1. Bi8Ru2Ga (space group C2/m): ML-r2SCAN formation energy per atom 0.07 eV/atom